Machine-learning estimates, not calculations

Fm-3m Cs2PtCl6(100) on Pbcn BiVO4(010) was studied in ML-predicted r²SCAN+rVV10, where its W_sep equals 0.21 J/m2. P-6m2 WC(10-10) on P6/mmm LaZn5(10-10) was studied in ML-predicted r²SCAN+rVV10, where its W_sep equals 3.23 J/m2.